Approximate values from a learned model (not calculations)

NdFe3CoSi7 (Pmmn) by ML-DFT-r2SCAN (remark: 4f levels left out) → estimated Eg 0.0 eV
Li4Sr7Cd (P-1), (001) surface by ML-RPBE → OH adsorption energy using the revised PBE functional of Hammer, Hansen and Nørskov -2.2 eV
RbLaSe2(0001) deposited on Sr3As4(110) by ML-r2SCAN+rVV10 with HSE06 band edges → VBO (film relative to the substrate) -0.8 eV
cadmium sulfide (000-1)/TiIr interface by ML-DFT-r2SCAN → interfacial energy -0.2 J m-2
interface of strontium hafnate with calcium stannate on LaAl0.5Y0.5O3(001) by an ML model of a dielectric-dependent hybrid + SOC (remark: this method failed a lab check) → VBO (first layer relative to the second layer) 0.3 eV
interface of InxGa1−xSb (x = 0.1875) with In0.25Al0.75As0.625Sb0.375 on GaSb(001) by ML-HSE06 + SOC (remark: this method failed a lab check) → CBO (second layer relative to the first layer) 0.2 eV
GeSi (F-43m), Al on Si's site by ML-DFT-HSE06 (remark: further charges may be stable) → E(0/1−) - E_VBM 0.0 eV
barium telluride (100) deposited on zinc oxide (0001)A by ML-r2SCAN+rVV10 with HSE06 band edges → VBO (film relative to the substrate) 1.5 eV
ThZr7O8Se8 (R3) by ML-DFT-HSE06 → clamped-ion dielectric permittivity ε(∞) 7.4
potassium chloride (100) on NaHoS2(10-14), lattice match 3 by ML-r2SCAN+rVV10 (remark: this method failed a lab check) → ideal work of separation 0.5 J m-2
RbNa2BO3 (Pmmn), C dopant on an O site (CO) by ML-DFT-HSE06 (remark: further charges may be stable) → E(0/1−) - E_VBM 3.6 eV
Sr2Sc2S5 (P2_1/c) by ML-r2SCAN+rVV10 → bulk modulus B 57 GPa
ZnYO(PO4) (Cc) by ML-r2SCAN+U and HSE06 → clamped-ion dielectric permittivity ε(∞) 3.0
Ga2AsSb(110)/ZrGa interface by ML-r2SCAN with HSE06 band edges (remark: this method failed a lab check) → Schottky barrier Φn 0.0 eV
CsPb2BSe4 (R3), (01-12) surface, from the bulk band edges by ML-DFT-HSE06 → ionization potential (IP) 4.9 eV
ML α-In2Se3 (octahedral indium down)/silver(110) interface by ML-r2SCAN+rVV10 with HSE06 band edges (remark: this method failed a lab check) → Schottky barrier Φn -0.6 eV
YCu2 on Si(001) by ML-r2SCAN with HSE06 band edges (remark: this method failed a lab check) → Schottky barrier Φn 0.2 eV
Sc2RuGa (101) surface (P4/mmm) by ML-DFT-r2SCAN → specific surface energy 1.8 J m-2
NbRh3(110) on hexagonal molybdenum disulfide (0001) by ML-r2SCAN+rVV10 (remark: this method failed a lab check) → ideal work of separation 1.8 J m-2
Sr2Zn3CuNi (P-3m1) by ML-DFT-r2SCAN → bulk modulus B 48 GPa
Ca2AuO3 (C2/m) by ML-DFT-HSE06 → estimated Eg 2.0 eV
Rb6SiO4(SeO4) (I4_1/amd), Rb/Si site exchange, charge: 0 by ML-DFT-r2SCAN → defect formation energy E_form of a closely spaced antisite pair 5.5 eV
Ti4HfSn7 (P-3m1) by ML-DFT-r2SCAN → rigidity modulus 47 GPa
amorphous H48C18N20Ge14 (2.080 g/cc) by ML-r2SCAN+rVV10 (remark: a learned potential made the glass) → formation energy -0.2 eV per atom
Ac2CrPoO8 (Cmmm) by ML-r2SCAN and HSE06 → clamped-ion dielectric permittivity ε(∞) 5.1
fcc Pt, dilute solid solution of aluminum by ML-DFT-r2SCAN → enthalpy of dissolution of the solute from its elemental form -3.0 eV
SrNb2F12 (P-1) by ML-r2SCAN and r2SCAN+rVV10 → static εr 7
LaPt2P (P6_222) by ML-DFT-r2SCAN → formation enthalpy -1.2 eV per atom
crystalline Nb3WC4 in contact with alumina by ML-DFT-r2SCAN (remark: a learned potential made the glass; this method failed a lab check) → eWF 4.0 eV
CaAl2C2 (P-3m1) by ML-DFT-r2SCAN → high-frequency dielectric constant ε∞ (r2SCAN) 7.9
V5Cu2 (10-14) surface (R-3m) by ML-DFT-r2SCAN → specific surface energy 2.5 J m-2
Fm-3m BaF2(110) on Fm-3m CsF(110) by ML-r2SCAN+rVV10 (remark: this method failed a lab check) → ideal work of separation 0.6 J m-2